Approximate values from a learned model for real and hypothetical materials (not first-principles results)

[ML-r²SCAN+rVV10] C5H6ClMnNO3 (Cc): conduction-band effective mass = 10.2 mₑ
[ML-DFT-r2SCAN] Cu2V2Ba3P4 (P-3m1): predicted energy band gap = 0.00 eV
[ML-r²SCAN on a learned potential's paths] Cu2CoSiTe4 (I-42m), Cu migration by the vacancy mechanism, charge: 1, path: the easiest: barrier height for migration = 0.80 eV
[ML-r²SCAN+rVV10] Pt2Ba6S (R-3): predicted energy band gap = 0.00 eV
[ML-DFT-r2SCAN] Pt2NiAs (Fmmm), (010) surface: surface energy γ = 1.08 J/m2
[ML-DFT-r2SCAN] Co2Sc2Ba3As2O5 (I4/mmm), neutral cobalt vacancy defect, Co-rich limit: defect formation energy = 0.42 eV
[an ML model of the study of adsorption in HSE06+D4 (starting from r²SCAN's structures)] (130)-oriented PbZr4O2 surface (Cmcm): HSE06-D4 Ead of F = -2.71 eV
[ML-DFT-HSE06] VSb2S4Cl (C2/m): ε∞ = 9.1
[ML-r²SCAN+rVV10] thortveitite-type Sc2Si2O7(111)–La(001) interface (remark: this method failed a lab check): ideal work of separation = 1.42 J/m2
[ML-r²SCAN and r²SCAN+rVV10] SrYLiS3 (P4/mmm): ε∞ = 5.00
[ML-r²SCAN+U] (01-11)-oriented SnNiF6 surface (R-3): ionisation energy = 9.15 eV
[ML-r²SCAN+rVV10] single-layer BiOCl/In(101) interface: rigid work of separation = 0.29 J/m2
[ML-DFT-r2SCAN] a-Al0.6Sc0.33Si0.07Ox (remark: a learned potential made the glass): predicted Eg including tail states = 4.20 eV
[ML-DFT-HSE06] Bi2LaRb3S6 (C2/m): predicted energy band gap = 3.00 eV
[ML-DFT-r2SCAN] a-SiO2/a-HfO2 interface with Th–Ti oxide interlayer (cation ratio 50:50) (remark: a learned potential made the glass; this method failed a lab check; the HfO2 is largely crystalline): threshold voltage shift ΔVth = -0.218 V
[ML-r²SCAN+U] Al7Mn3O13I (F-43c): K0 = 168 GPa